## Yb2Cu2Ag in Cmcm, orthorhombic
ML-r2SCAN meta-GGA results
elastic constant C13: 48 GPa

## SmGd2O4I in P4/mmm, tetragonal
ML-r2SCAN meta-GGA results
elastic constant C13: 36 GPa

## CdGa4As4Se in R3m, rhombohedral
ML-r2SCAN+rVV10 and r2SCAN results
elastic constant C13: 34 GPa

## BaYMgSc3 in P-6, hexagonal
ML-r2SCAN meta-GGA results
elastic constant C13: 18 GPa

## ordered Ba1.5Ca0.5Mn in C2/m, monoclinic
ML-r2SCAN+rVV10 results
elastic constant C13: 3 GPa

## YGa7Ag2Te3Se16 in P3, trigonal
ML-r2SCAN+rVV10 results
elastic constant C13: 16 GPa

## NiGe2F6 in P2_1/c, monoclinic
ML-r2SCAN+U results
elastic constant C13: 7 GPa

## Zn4Cu2B3 in P42/mcm
ML-r2SCAN meta-GGA results
elastic constant C13: 78 GPa

## BaTi(OH)6 in P21/c
ML-r2SCAN meta-GGA results
elastic constant C13: 31 GPa

## ScRh3B2 in P6/mmm, hexagonal
ML-r2SCAN meta-GGA results
elastic constant C13: 175 GPa

## La4Zr4GaCu3 in P6_3/mmc, hexagonal
ML-r2SCAN meta-GGA results
elastic constant C13: 45 GPa

## Sn5LaTe6 in C2/m, monoclinic
ML-r2SCAN+rVV10 results
elastic constant C13: 36 GPa